1. CdGaPTe (R3m): ML-GW (G0W0@r2SCAN) estimated E_gap 0.7 eV
2. Cu₃TaSe₄(100) on top of ferroelectric orthorhombic ZrO₂(110): ML-r2SCAN+rVV10 with HSE06 band edges barrier height for holes going from Cu₃TaSe₄ to ZrO₂ 1.8 eV